According to ML-HSE06 + SOC, the junction between Ge₀.₁₅₆₂₅Si₀.₈₄₃₇₅ and Ga₀.₀₆₂₅Al₀.₉₃₇₅As, pseudomorphic on ZnSe(001) (remark: this method failed a lab check) has an electron barrier from the first layer into the second layer of 0.50 eV.

According to ML-HSE06 + SOC, Hg0.4375Cd0.5625S/Al0.6875Ga0.3125As0.5625Sb0.4375 on InP(001) (remark: this method failed a lab check) has an electron barrier from the first layer into the second layer of 1.38 eV.

According to ML-HSE06 + SOC, the junction between MgTe₀.₁₂₅S₀.₈₇₅ and Al₀.₆₂₅Ga₀.₃₇₅As₀.₀₆₂₅P₀.₉₃₇₅, pseudomorphic on GaAs(001) (remark: this method failed a lab check) has an electron barrier from the first layer into the second layer of -0.49 eV.

According to ML-HSE06 + SOC, the junction between Ga₀.₁₈₇₅In₀.₈₁₂₅As and Al₀.₅In₀.₅As, pseudomorphic on AlSb(001) (remark: this method failed a lab check) has an electron barrier from the first layer into the second layer of 0.61 eV.

According to ML-HSE06 + SOC, the junction between AlSb₀.₅As₀.₅ and Al₀.₅₆₂₅In₀.₄₃₇₅As, pseudomorphic on In₀.₁₈₇₅Al₀.₈₁₂₅As(001) (remark: this method failed a lab check) has an electron barrier from the first layer into the second layer of -0.07 eV.

At the ML-HSE06 + SOC level, the junction between Ga₀.₁₈₇₅Al₀.₈₁₂₅Sb and In₀.₆₂₅Al₀.₀₆₂₅Ga₀.₃₁₂₅As, pseudomorphic on GaSb(001) (remark: this method failed a lab check) shows an electron barrier from the first layer into the second layer of -1.29 eV.

At the ML-HSE06 + SOC level, In0.125Al0.875Sb/In0.9375Ga0.0625As0.3125P0.6875 on InP(001) (remark: this method failed a lab check) shows an electron barrier from the first layer into the second layer of -0.69 eV.

At the ML-HSE06 + SOC level, the junction between InP₀.₄₃₇₅As₀.₅₆₂₅ and Al₀.₅₆₂₅In₀.₄₃₇₅As, pseudomorphic on InP(110) (remark: this method failed a lab check) shows an electron barrier from the first layer into the second layer of 0.49 eV.

At the ML-HSE06 + SOC level, the junction between gallium antimonide and Zn₀.₁₈₇₅Cd₀.₈₁₂₅Se₀.₇₅Te₀.₂₅, pseudomorphic on GaSb(001) (remark: this method failed a lab check) shows an electron barrier from the first layer into the second layer of -0.46 eV.

According to ML-HSE06 + SOC, the junction between Ga₀.₇₅In₀.₂₅As and Al₀.₅₆₂₅Ga₀.₄₃₇₅As₀.₅Sb₀.₅, pseudomorphic on InAs₀.₉₃₇₅P₀.₀₆₂₅(001) (remark: this method failed a lab check) has an electron barrier from the first layer into the second layer of 0.94 eV.

According to ML-HSE06 + SOC, AlP0.8125Sb0.1875/AlAs0.375P0.625 on InAs0.25P0.75(001) (remark: this method failed a lab check) has an electron barrier from the first layer into the second layer of 0.05 eV.

At the ML-HSE06 + SOC level, In0.125Al0.875N/Al0.125Ga0.875N on AlN(0001) (remark: this method failed a lab check) shows an electron barrier from the first layer into the second layer of -0.42 eV.